{"formula": "GdAgAl2", "sg": "#63", "xc": "ML-r2SCAN", "absorption of a small sphere in water (400 to 700 nm) [μm²/μm³]": 14.2}